Surrogate-model predictions

According to ML-predicted DFT-HSE06, W on Ga's site next to interstitial Ni in β-Ga2O3 in C2/m (remark: shallow levels aren't counted) has a (+1/0) CTL above the VBM of 3.42 eV.

According to ML-DFT-r2SCAN, Rh-vacancy-assisted migration of Rh-site P in Rh in Fm-3m, No. 225 (fcc) has a migration barrier of 1.19 eV.

According to estimated DFT-HSE06, B on Al's site next to Mg on Al's site in alpha-Al2O3 in R-3c (remark: shallow levels aren't counted) has a (+2/+1) CTL above the VBM of 0.21 eV.

According to surrogate DFT-HSE06, Zn-site Cu next to Zn-site Be (CuZn–BeZn) in zinc-blende SZn (remark: shallow levels aren't counted) has a (0/−1) CTL above the VBM of 0.91 eV.

At the ML-predicted DFT-HSE06 level, Ti-site Zn next to Ti-site Zn (ZnTi–ZnTi) in tetragonal O<sub>3</sub>SrTi in I4/mcm, No. 140 (remark: shallow levels aren't counted) shows a (0/−2) CTL above the VBM of 0.89 eV.

According to surrogate DFT-HSE06, Si-site F next to Si-site B (FSi–BSi) in beta-CSi has an E<sub>b</sub> for Fermi energy at mid-gap (> 0 is attractive) of 1.07 eV.

At the estimated DFT-HSE06 level, the Co interstitial next to Hf-site Sr (Co<sub>i</sub>–Sr<sub>Hf</sub>) in baddeleyite-type HfO<sub>2</sub> (remark: shallow levels aren't counted) shows a (+3/+1) CTL below the CBM of 5.23 eV.

According to ML-DFT-HSE06, the S vacancy next to Mo-site Be (VS–BeMo) in 2H-MoS<sub>2</sub> (remark: shallow levels aren't counted) has a (0/−1) CTL above the VBM of 0.57 eV.

According to estimated DFT-HSE06, Li on B's site next to Ta on B's site in h-BN in P63/mmc (remark: shallow levels aren't counted) has a (+1/0) CTL below the CBM of 4.06 eV.

According to surrogate DFT-HSE06, the O vacancy next to Zr-site Re (VO–ReZr) in baddeleyite (O<sub>2</sub>Zr) (remark: shallow levels aren't counted) has a (−2/−3) CTL above the VBM of 4.91 eV.

At the estimated DFT-HSE06 level, the Li interstitial next to In-site B (Li<sub>i</sub>–B<sub>In</sub>) in bixbyite In<sub>2</sub>O<sub>3</sub> in Ia-3, No. 206 (remark: shallow levels aren't counted) shows a (+2/+1) CTL above the VBM of 0.39 eV.

At the ML-DFT-HSE06 level, Hf on Ga's site next to Zn on Ga's site in CuAu-I ordered InGaAs2 in P-4m2 (an ordered alloy) shows an E<sub>b</sub> for neutral defects (> 0 is attractive) of 0.92 eV.